Estimates, from a fitted model

For each compound: ML-estimated static permittivity; ML-estimated shear modulus [GPa]; ML-estimated enthalpy of formation [eV per atom]; ML-estimated band-gap energy [eV]
SrGeRuO5 is 15.3 45.5 -2.06 1.12
Sm2BaO4 is 21.6 56 -3.56 4.72
Cr2TeO5 is 12.7 67 -1.88 2.50
Cs3PO4 (cesium orthophosphate) is 8.2 11.7 -2.45 5.66
MoO8Br2 is 10.1 14.3 -0.47 3.37
Sc0.37Ga0.63O2H is 11.5 55 -2.20 5.24
Na1.5Ag0.5MoO4 is 7.9 20.3 -1.90 3.47
FeSc2Te4 (Fd-3m) is 20.6 22.6 -1.03 0.53
Al2BeC2 is 16.1 119 -0.29 2.44
Cr0.6FeRh1.4S4 is 18.3 41.2 -0.61 0.48
Os0.9Ir0.1O2 is 15.6 104 -1.02 0.76
La2CuSnO6 (P21/c) is 19.5 60 -2.70 1.94
Rb0.95Cs0.05F is 6.3 12.6 -2.87 10.04
NiBiKO4 is 10.6 26.6 -1.31 1.46
Mn2TmO5 is 19.1 90 -2.68 1.38
PbSn0.74Ti0.26O3 is 212 52 -1.85 3.41
Ni2NbBS6 is 12.3 30.9 -0.73 1.11
SbF5 (antimony(V) fluoride) is 4.89 14.5 -2.26 6.38
RhTaCa4O8 is 15.3 69 -2.93 2.38
S3ScSm is 21.4 38.1 -2.29 1.98
TlNO2 is 10.4 9.0 -0.39 2.55
Na5CsSiO5 is 9.4 25.2 -2.17 4.32
PbSn0.6Ti0.4O3 is 690 53 -1.97 3.26
CaAl0.16Co0.92Si1.28Ge0.64O6 is 9.3 59 -2.70 3.71
InNb3Sr3O12 is 35.9 63 -3.01 3.97
CoCa2Ge2O7 is 12.4 26.2 -2.40 3.42
BeAlGeO5H is 7.1 86 -2.52 6.38
Ba3Nb2CdO9 is 57 66 -2.99 3.71
HLa2SbS0.59O5.41 is 15.9 28.9 -2.59 3.17
Ba2NbInMo0.02S1.515O4.545 is 29.5 54 -2.61 2.40
Sr2Ce2ZnSi4O14 is 9.6 50 -3.33 3.78
Be2Te3Sn is 18.2 23.4 -0.33 1.03